formula & symmetry & case & functional & remark & result \\
\hline
cubic Pd(111) deposited on cubic AlAs(110) & - & - & ML-r2SCAN+rVV10 & this method failed a lab check & work of separation W_sep 2.61 J/m² \\
scandium diiodide & P-3m1 & (0001) face & ML-r2SCAN+D4 & - & E_surf 0.10 J/m² \\
amorphous Si0.71Ti0.29O2 & - & - & an ML model of a learned potential & - & specific mass 2.52 g/cm^3 \\
GaPt3Sc4 & R-3m & v_Sc[0], μ_Sc at the Sc-rich limit & ML-r2SCAN & - & E_f 1.98 eV \\
amorphous Hf51Ti27P12Si10 oxide & - & - & ML-r2SCAN with HSE06's shift & a learned potential made the glass; this method failed a lab check & estimated Tauc gap 4.37 eV \\
Al0.75Ga0.25P/InP heterojunction on a (001) GaAs0.125P0.875 substrate & - & - & ML-HSE06 with spin–orbit coupling & this method failed a lab check & band offset CBM(InP) − CBM(Al0.75Ga0.25P) -0.11 eV \\
monolayer MoTe2 on PtTe & - & - & ML-r2SCAN+rVV10 with HSE06 band edges & this method failed a lab check & E_c − E_F at the interface 0.96 eV \\
KNbO3/KTa0.25Nb0.75O3 heterojunction on a (001) LaAlO3 substrate & - & - & an ML model of a dielectric-dependent hybrid with spin–orbit coupling & this method failed a lab check & band offset VBM(KNbO3) − VBM(KTa0.25Nb0.75O3) 0.06 eV \\
Cu3Mg3Te2O12 & I-42m & - & ML-r2SCAN & - & conduction-band effective mass 10.1 m_0 \\
In0.125Al0.875As0.125P0.875/In0.75Ga0.25P heterojunction on a (001) GaAs substrate & - & - & ML-HSE06 with spin–orbit coupling & this method failed a lab check & band offset VBM(In0.125Al0.875As0.125P0.875) − VBM(In0.75Ga0.25P) -0.39 eV \\
RuV3Ti2 & R-3m & - & ML-r2SCAN & - & estimated bandgap 0.00 eV \\
SnNd2Te4 & I-42d & (100) face & ML-r2SCAN & 4f levels left out & ionisation energy 4.74 eV \\
BL Nb3IrS8 & - & - & ML-r2SCAN+rVV10 & this method failed a lab check & ideal work of separation 0.354 J/m² \\
Mg5AsPN4 & I4_132 & Mg_P & ML-r2SCAN with HSE06 band edges & further charges may be stable & acceptor ionization energy (-1/0) 0.71 eV \\
AlIn2AgAs2Se2 & P-4m2 & - & ML-G0W0 with spin-orbit coupling & - & estimated bandgap 0.97 eV \\
Cu2Ra2O5 & Pna2_1 & - & ML-HSE06 & - & formation energy per atom -1.48 eV atom⁻¹ \\
Mg3Hf electrode on Al2O3 & - & - & ML-r2SCAN & a learned potential made the glass; this method failed a lab check & effective work function of the metal on the dielectric 3.38 eV \\
InAs/InAs0.0625P0.6875Sb0.25 heterojunction on a (110) AlSb substrate & - & - & ML-HSE06 with spin–orbit coupling & this method failed a lab check & band offset VBM(InAs) − VBM(InAs0.0625P0.6875Sb0.25) -0.06 eV \\
Re6CoN & P-6m2 & - & ML-r2SCAN & - & estimated bandgap 0.00 eV \\
ZrCaRbF7 & Cmcm & F_i & ML-r2SCAN with HSE06 band edges & further charges may be stable & acceptor ionization energy (-1/0) 2.45 eV \\
MnTe3O9 & Cc & - & ML-HSE06 & - & estimated bandgap 2.84 eV \\
SnBeAs2 & I-42d & B_Sn & ML-HSE06 & further charges may be stable & acceptor ionization energy (-1/0) 0.01 eV \\
cubic perovskite cesium magnesium fluoride & - & - & ML-r2SCAN & - & static dielectric constant κ 7.1 \\
amorphous Ge46Se29Si13S12 & - & - & ML-r2SCAN+D3 & a learned potential made the glass & estimated E_g excluding tail states 1.40 eV \\
Ti8AlGaSi14 & P4/mmm & - & ML-r2SCAN & - & plasma energy ħω_p 3.16 eV \\
amorphous Si0.93Ti0.07OxNy (N/(N+O) = 0.09) & - & - & ML-HSE06 & a learned potential made the glass & estimated gap with tail states 3.96 eV \\
amorphous Al2O3-doped ZnO (8.1 mol% Al2O3) & - & - & ML-r2SCAN+rVV10 & a learned potential made the glass & Young's modulus 92 GPa \\
Pt13N2 & P-1 & - & ML-r2SCAN & - & G 43.9 GPa \\
ScAgTe3 & P2_1/m & - & ML-r2SCAN+rVV10 & - & incompressibility 36.6 GPa \\
amorphous La0.68Y0.24Sr0.08OxNy (N/(N+O) = 0.39) & - & - & ML-r2SCAN+rVV10 & a learned potential made the glass & Young's modulus 69 GPa \\
Zr4MgP & P4/mcc & - & ML-r2SCAN & - & plasma energy ħω_p 2.75 eV \\
cubic Cu(111) deposited on hexagonal CaAgAs(10-10) & - & - & ML-r2SCAN+rVV10 with HSE06 band edges & this method failed a lab check & E_c − E_F at the interface 0.05 eV \\